ML-r2SCAN predicts that ScNi on AlGaN2(000-1) has an areal energy density of the interface of -0.5 J m-2. ML-r2SCAN gives Cu1 Ga1 O4 Sr2 [P21/c, No. 14] an estimated energy band gap of 2.3 eV. ML-r2SCAN gives the (100) surface of Hf2NbP [Cmcm] a vacuum work function of 3.7 eV. ML-r2SCAN gives Ga2 Sc1 W2 [Pmmn, No. 59] a plasma energy ħω_p of 3.4 eV. ML-r2SCAN predicts that Ag1 Pt3 Sn4 Sr2 [P-4m2, No. 115] has a bulk modulus of 88 GPa. ML-r2SCAN predicts that SiO2/HfO2 (amorphous, oxide dipole layer with Po/Gd = 75/25) (remark: a learned potential made the glass; this method failed a lab check; the HfO2 is largely crystalline) has a threshold-voltage change (ΔVTH) of -0.80 V. ML-HSE06 predicts that B4 Si3 [P2/m, No. 10] has an estimated energy band gap of 0.1 eV. ML-r2SCAN gives Ga16Fe4RuC6 [P-1] a shear modulus G of 68 GPa. ML-r²SCAN+rVV10 with HSE06 band edges gives S vacancy in GeSb2S4 [R-3m] (in the growth that favours it most) (remark: further charges may be stable) a defect formation energy E^f for a mid-gap Fermi level of 0.6 eV. ML-HSE06 + spin-orbit coupling gives In0.125Ga0.875As/Hg0.375Mg0.625S0.625Se0.375 on In0.4375Al0.5625P(001) (remark: this method failed a lab check) a conduction band offset of the second layer with respect to the first layer of -0.3 eV. ML-r²SCAN+U gives Ba2 O6 Pt1 V1 [C2/m, No. 12] (remark: without LO-TO splitting) a highest Γ-point phonon frequency of 784 1/cm. ML-HSE06 predicts that amorphous Si30.4Ta3.8Mg3.8O37.8N24.2 (remark: a learned potential made the glass) has an estimated band gap (tail states included) of 3.6 eV.